Crystal; Symmetry; Case; Functional; Remark; Result
InSiS3; P-31m, no. 162; -; ML-r2SCAN+rVV10; -; static relative permittivity 11.0
amorphous SiO2/HfO2 with a mixed-oxide dipole layer (75% V, 25% Eu); -; -; ML-r²SCAN; "a learned potential made the glass; this method failed a lab check; the HfO2 is largely crystalline"; threshold voltage shift -0.255 V
amorphous Fe78Ti14Zr8; -; -; ML-r²SCAN; a learned potential made the glass; formation energy 0.05 eV/atom
Al0.1875Ga0.8125As0.75Sb0.25/Ga0.125Al0.875Sb heterojunction grown on Al0.25Ga0.75Sb(110); -; -; ML-HSE06+SOC; this method failed a lab check; ΔEc (second layer relative to the first layer) 1.15 eV
K-ended KMgF3 (001) (cubic perovskite structure) covered by Ti (0001); -; -; ML-r2SCAN+rVV10 with HSE06 band edges; -; ΦBn 2.60 eV
Ga0.125In0.875As/Al0.625Ga0.375As0.5625Sb0.4375 heterojunction grown on InP(001); -; -; ML-HSE06+SOC; this method failed a lab check; ΔEv (first layer relative to the second layer) 0.02 eV
FeNi2Pt2(021) slab; Cmmm, no. 65; -; ML-r²SCAN; -; work function φ 4.71 eV
AgBi2AlS5; Cmc21, no. 36; point defect Sr_Ag, at the allowed chemical potentials that minimize its formation energy; ML-r2SCAN with HSE06 band edges; further charges may be stable; ΔHf (EF = E_VBM + Eg/2) 1.19 eV